These calculated values have been blurred a little, so none is exact.

What does approximate r2SCAN meta-GGA give for the transition level above valence band (0/-1) of a F–Be defect pair (F_i–Be_Ga) in wurtzite GaN (P6_3mc) (remark: Be_Ga–F_i can rearrange into a lower defect)? about 1.23 eV.
When Ti-doped Ir at 450 K is treated with approximate r2SCAN meta-GGA, the free energy of segregation to grain boundaries is -0.4 eV.
[approximate HSE06 hybrid DFT] The binding energy (positive if they attract) (between neutral defects) for P on Si's site next to P on Si's site in β-Si3N4 (P63/m) is about 2.98 eV.
We report the approximate r2SCAN+rVV10 unrelaxed work of separation for monolayer TiS3 on Rh(111) (remark: the sheet didn't stay whole) as 2.8 J/m².
Entry for the Si-for-Al or Si-for-Ga substitution at the heterointerface of Al0.5Ga0.5As on (001)-oriented GaAs (sheet concentration of 1.56×10¹⁴ atoms/cm²): approximate r2SCAN meta-GGA energy relative to the main interface site (in place of Ga, in the fourth atomic layer of GaAs) = 0.00 eV.
The value we adopt for the approximate HSE06+SOC shift of the electron barrier of S for Si in plane 4 (site 3, with 2 Ge and 2 Si as neighbours) at a contact of amorphous Ti0.50(Si,Ge)0.50 on Si0.5Ge0.5, wide sample 6 is -0.6 eV.
For an orthorhombic TlI (001)/cubic SiGe (110) junction, the conduction offset (film less substrate) at the approximate r2SCAN+rVV10 with HSE06 band edges level of theory is about 0.06 eV.
Going by approximate r2SCAN meta-GGA, the energy relative to the main interface site (in place of Si, in the second atomic layer of Si0.5Ge0.5) for Al substituting for Ge or Si at the Si0.5Ge0.5/Si(111) heterointerface (sheet concentration of 1.95×10¹⁴ atoms/cm²) (remark: the alloy is an ordered stand-in) should be 0.02 eV.
With the approximate r2SCAN+rVV10 functional, the unrelaxed work of separation for WSi2N4 monolayer contacted by W (100) works out to about 1.3 J/m².
Method: approximate r2SCAN meta-GGA; property: unrelaxed work of separation; structure: crystalline TiAlN2 on amorphous Al2O3 with 7 O/nm² between them (remark: a learned potential made the glass); value: 4.34 J/m².
Evaluating the transition level above valence band (-1/-2) for a H–Ta defect pair (H_i–Ta_Hf) in monoclinic ordered Hf0.5Zr0.5O2 (Pc, alloy in an ordered configuration) with approximate HSE06 hybrid DFT gives 5.1 eV.
The value we adopt for the approximate r2SCAN meta-GGA binding energy (positive if they attract) (Si_Al(+1) + H_i(-1) → Si_Al–H_i(0)) of a H–Si defect pair (H_i–Si_Al) in theta-Al2O3 (C2/m) is about 0.97 eV.
In this work, the binding energy (positive if they attract) (La_Al(+1) + v_O(+2) → La_Al–v_O(+3)) for a vacancy–La defect pair (v_O–La_Al) in α-Al2O3 (remark: a lower state of La_Al–v_O(+3) may be missing) at the approximate HSE06 hybrid DFT level is about 1.92 eV.
In the approximate dielectric-dependent hybrid+SOC description of β-AlGaO3/β-Al0.75Ga1.25O3 on β-AlGaO3(001), the electron barrier from the first layer into the second is about -0.50 eV.
Applied to the 2D heterostructure MoSe2/Mo0.75W0.25Te2, approximate r2SCAN+rVV10 with HSE06 band edges gives the electron barrier from the lower sheet into the upper as -0.45 eV.
For a system consisting of the 2D heterostructure MoTeS/ZrSe2 (remark: this method failed a lab check: barrier for holes), the approximate r2SCAN+rVV10 with HSE06 band edges hole barrier from the lower sheet into the upper is about 0.23 eV.
This section concerns Pd2B on AlN(0001) (remark: this method failed its lab check), whose electron barrier in approximate r2SCAN with HSE06 band edges is about 2.76 eV.
